# Learned estimates of DFT results for possibly hypothetical materials (not calculations)

According to ML-r2SCAN, Sr$_{2}$Cu$_{2}$IrO$_{6}$ [R$\bar{3}$m] has a formation energy with spin-orbit coupling of -1.60 eV/atom.